Neural-network predictions for materials that may not exist (not simulated directly)

Q: What does ML-DFT (r2SCAN) give for Ag32AsO16N15S8 (P1)?
A: The effective hole mass is 2.97 m_e.

Q: What does ML-DFT (r2SCAN) give for a single S ↔ Mg site swap in MgS2O3 (Pnma) (charge: 0)?
A: The site-exchange energy for two neighboring atoms is 4.38 eV.

Task: estimate the ML-r2SCAN+rVV10 result for the rhombohedral La4Ti3O12 (10-14)/rhombohedral ZnGeO3 (0001) interface (remark: this method failed a lab check).
Answer: work per unit area to separate the interface into two free surfaces 1.39 J/m^2

Q: What does ML-r2SCAN+rVV10 give for CuGeAsTe (Pca21) (temperature: 300)?
A: The isotopically pure average lattice thermal conductivity at 300 K (r2SCAN, BTE) is 7.8 W/mK.

Q: What does ML-hybrid DFT (HSE06) give for Hf-site Nb (Nb(Hf)) in KTlHfTe3 (P21/m) (remark: further charges may be stable)?
A: The (0/+) charge transition level above the VBM is 0.19 eV.

Q: What does ML-DFT (r2SCAN) give for Ba2YbB2Ir3O13 (P-6m2)?
A: The heat of formation is -2.07 eV per atom.

Q: What does ML-r2SCAN+D4 give for Rb2Na3InI6 (C2/m)?
A: The G is 7.2 GPa.

Task: estimate the ML-hybrid DFT (HSE06) result for Y2GaGe3H9C3O9 (R3).
Answer: electronic part of the relative permittivity (ε_el) 2.83

Q: What does ML-r2SCAN with HSE06 band edges give for the H interstitial (H(i)) in CaSc2TiO6 (R3) (remark: further charges may be stable)?
A: The (-/0) charge transition level above the VBM is 4.44 eV.

Task: estimate the ML-r2SCAN+rVV10 result for R-3m B6O(10-11) on Pm-3m SrTiO3(100) (remark: this method failed a lab check).
Answer: work per unit area to separate the interface into two free surfaces 2.34 J/m^2

Task: estimate the ML-DFT (r2SCAN) result for the SrIn6Sn (131) surface (Cmmm).
Answer: surface formation energy 0.41 J/m^2

Q: What does ML-DFT (r2SCAN) give for SiAlYMgOxNy glass (Si:Al:Y:Mg = 62:17:14:7, O:N = 72:28) (remark: a learned potential made the glass)?
A: The low-frequency dielectric constant is 8.4.